Surrogate-model predictions

- Pbcn W2C(101) on Fm-3m Rh2P(111): estimated r2SCAN+rVV10 work of separation 3.85 J/m²
- rhombohedral RbSmSe$_{2}$(10$\bar{1}$4)/rhombohedral TeO$_{3}$(0001): estimated r2SCAN+rVV10 work of separation 1.97 J/m²